ML estimates for possibly hypothetical materials

crystal & symmetry & case & method & E$_{vac}$ − E$_F$ [eV] \\
\hline
VNb & Cmmm & (111) surface & ML-DFT-r2SCAN & 4.50 \\
CuPt$_2$Si & Fm$\bar{3}$m & (110) facet & ML-DFT-r2SCAN & 5.05 \\